A fitted model's guesses

ML-r2SCAN with hybrid band edges gives amorphous Ta<sub>0.7</sub>Si<sub>0.3</sub>O<sub>2.35</sub> on a gallium nitride substrate (remark: a learned potential made the glass; this method failed a lab check) an electron barrier of 1.56 eV.
ML-r2SCAN with hybrid band edges predicts that amorphous Sn0.8Hf0.2O1.2 on GaN (remark: a learned potential made the glass; this method failed a lab check) has an electron barrier of -0.22 eV.
ML-r2SCAN with hybrid band edges predicts that amorphous Al<sub>0.9</sub>In<sub>0.1</sub>O<sub>1.29</sub>N<sub>0.14</sub> on an InGaAs<sub>2</sub> substrate (remark: a learned potential made the glass; this method failed a lab check) has an electron barrier of 2.05 eV.
ML-r2SCAN with hybrid band edges gives amorphous Ge<sub>0.6</sub>Ga<sub>0.4</sub>O<sub>1.1</sub>N<sub>0.47</sub> on a gallium nitride substrate (remark: a learned potential made the glass; this method failed a lab check) an electron barrier of 0.57 eV.
ML-r2SCAN with hybrid band edges predicts that amorphous Zr<sub>0.9</sub>Si<sub>0.1</sub>O<sub>2</sub> on a 1L-MoS<sub>2</sub> substrate (remark: a learned potential made the glass; this method failed a lab check) has an electron barrier of 1.89 eV.
ML-r2SCAN with hybrid band edges gives amorphous B<sub>2</sub>Mg<sub>2</sub>O<sub>5</sub> on a gallium nitride substrate (remark: a learned potential made the glass; this method failed a lab check) an electron barrier of 3.07 eV.
ML-r2SCAN with hybrid band edges predicts that amorphous Hf<sub>0.8</sub>Sr<sub>0.2</sub>O<sub>1.31</sub>N<sub>0.33</sub> on an In<sub>2</sub>AsP substrate (remark: a learned potential made the glass; this method failed a lab check) has an electron barrier of 2.71 eV.
ML-r2SCAN with hybrid band edges predicts that amorphous Ta0.7Mg0.3O2.05 on AlGaAs2 (remark: a learned potential made the glass; this method failed a lab check) has an electron barrier of 0.72 eV.
ML-r2SCAN with hybrid band edges gives amorphous Hf<sub>2</sub>Sc<sub>2</sub>O<sub>7</sub> on a gallium nitride substrate (remark: a learned potential made the glass; this method failed a lab check) an electron barrier of 1.80 eV.
ML-r2SCAN with hybrid band edges predicts that amorphous Lu<sub>0.6</sub>Sc<sub>0.4</sub>O<sub>1.5</sub> on a gallium nitride substrate (remark: a learned potential made the glass; this method failed a lab check) has an electron barrier of 1.54 eV.
ML-r2SCAN with hybrid band edges predicts that amorphous Lu<sub>0.9</sub>Al<sub>0.1</sub>O<sub>1.5</sub> on a 4H-SiC substrate (remark: a learned potential made the glass; this method failed a lab check) has an electron barrier of 0.15 eV.
ML-r2SCAN with hybrid band edges predicts that amorphous Sc<sub>0.9</sub>Al<sub>0.1</sub>O<sub>1.5</sub> on an indium arsenide substrate (remark: a learned potential made the glass; this method failed a lab check) has an electron barrier of 3.41 eV.